# Approximate values from a learned model for materials that may not exist

We ran ML-r2SCAN on the (103) face of PtInSn (P4/nmm, no. 129) and found that its work function Φ is 4.46 eV.
When the (310) face of NiPd5Te8 (F-43m, no. 216) is calculated with ML-r2SCAN, the work function Φ is 4.89 eV.